Approximate values: calculated results with some random noise added.

Estimated E_CBM - E(0/1-) for a complex of arsenic-site selenium and a vacant gallium site in zinc blende GaAs (approximate HSE06): 0.94 eV.
Turning to substitutional O on the P site at the In0.5Al0.5P/In0.5Ga0.5P(001) interface (1.55×10¹⁴ per cm²), the approximate r2SCAN E_seg (relative to bulk In0.5Ga0.5P) amounts to about -0.90 eV.
Applied to a complex of oxygen-site carbon and oxygen-site nitrogen in ferroelectric orthorhombic HfO2, approximate PBE0 gives the E(3+/1+) - E_VBM as about 3.39 eV.
Based on approximate r2SCAN, the binding energy Eb for (Cl_C-Ti_Si)[2+] formed from Cl_C[2+] + Ti_Si[0] (positive means attraction) for a complex of carbon-site chlorine and silicon-site titanium in 4H-SiC is estimated at about 1.1 eV.
The migration barrier in the (0 0 1) plane that approximate HSE06 assigns to Mn_i diffusion in hexagonal BN (No. 194, +2 charge state, unpaired electrons: 5) is 0.45 eV.
Method: approximate HSE06; property: binding energy Eb for neutral pair from neutral constituents (positive means attraction); structure: a complex of silicon-site zirconium and a sodium interstitial defect in α-quartz SiO2 (No. 154); value: about 1.24 eV.
The table lists the approximate HSE06 E(3+/2+) - E_VBM for a complex of oxygen-site fluorine and a nitrogen interstitial defect in monoclinic HfO2 (remark: F_O–N_i can rearrange into a lower defect) as about 1.78 eV.
Approximate r2SCAN | vacancy-mediated ruthenium diffusion on the platinum sublattice in fcc Pt (No. 225) (remark: The final single points moved r2SCAN's barrier by -0.27 eV, so it depends on the k-points, or on which electronic state a run finds) | vacancy formation energy E_f | 0.4 eV
As for P4/nbm BaAl2Te4(100) on P63mc CdSe(10-10), the valence band offset ΔEv (positive if lower in CdSe) with approximate r2SCAN+rVV10 with HSE06 band edges comes out at 0.39 eV.
Approximate HSE06 + SOC | the In0.8125Al0.125Ga0.0625P/InAlAs (In content 18.75%) interface on InP(110) | conduction band offset ΔEc (positive if lower in In0.8125Al0.125Ga0.0625P) | 0.2 eV
System: vacancy-mediated fluorine diffusion on the oxygen sublattice in polar orthorhombic HfO2 (No. 29, +3 charge state) (remark: The guest and the vacancy have formal charges of one sign, so they may repel, and be kept together only by the definition); functional: approximate HSE06; ΔEm ([0 0 1] direction): about 0.45 eV.
